Estimates for ideal, clean interfaces

| Compound | Theory | Ideal work of separation [J m-2] |
|---|---|---|
| NaF(100) grown on BaNiF₆(101̄0) | ML-estimated r²SCAN+rVV10 | 0.28 |